Estimated by a model fitted to DFT

compound; symmetry; system; functional; result
4H-SiC; -; Mg on Si's site next to interstitial Ni; estimated HSE06; binding energy when E_F lies at mid-gap 1.2 eV
crystalline InGaZnO4, with Ga and Zn ordered in rows; -; Na on In's site next to interstitial O; ML-HSE06; charge-neutral pair binding energy 1.72 eV
α-quartz SiO2; -; zinc atom occupying a silicon site paired with interstitial fluorine; ML-HSE06; charge-conserving binding energy for Zn_Si(-2) + F_i(-1) → Zn_Si–F_i(-3) -1.37 eV
monoclinic Ga2O3; -; Fe on Ga's site next to Sc on Ga's site; estimated HSE06; binding energy for Fe_Ga(0) + Sc_Ga(0) → Fe_Ga–Sc_Ga(0) 0.03 eV
rhombohedral LaAlO3; R-3c; complex of In in place of one La atom and W replacing a La atom; estimated HSE06; Fermi-level-dependent binding energy at mid-gap 0.22 eV
alpha-Al2O3; R-3c; Cl_O-Sn_Al complex; ML-predicted HSE06; binding energy (positive if they attract) (Cl_O(+1) + Sn_Al(-1) → Cl_O–Sn_Al(0)) 0.99 eV
monoclinic HfO2; P21/c; Sn on Hf's site next to interstitial H; surrogate HSE06; binding energy (positive if they attract) (between neutral defects) 1.13 eV
zinc-blende SiGe; -; nearest-neighbour configuration of Ga at a site normally held by Si and a single Ta atom replacing Si, an ordered alloy; surrogate HSE06; complex binding energy, Ga_Si(-1) + Ta_Si(0) → Ga_Si–Ta_Si(-1) 0.08 eV